Calculated results with some random noise added

approximate HSE06 predicts that a vacancy of Si next to a vacancy of Si in 4H-SiC (remark: v_Si–v_Si(-4) can rearrange into a lower defect; v_Si–v_Si(-4) may not be converged; v_Si can rearrange into a lower defect) has a defect-pair binding energy for v_Si(-2) + v_Si(-2) → v_Si–v_Si(-4) of -1.37 eV. approximate HSE06 predicts that interstitial F next to interstitial H in baddeleyite-type HfO2 (remark: F_i–H_i can rearrange into a lower defect; F_i can rearrange into a lower defect) has a binding energy (positive if they attract) (F_i(-1) + H_i(+1) → F_i–H_i(0)) of 0.99 eV.